At the ML-DD-RSH-CAM level, the phosphorus vacancy in monoclinic Li₃Be₃As₂P (space group P2₁, monoclinic) (remark: further charges may be stable) shows an acceptor ionization energy (0/−) of 1.83 eV.
At the ML-DD-RSH-CAM level, Mg on Y's site in YScO2Se (space group P21/m) (remark: further charges may be stable) shows an acceptor ionization energy (0/−) of 0.54 eV.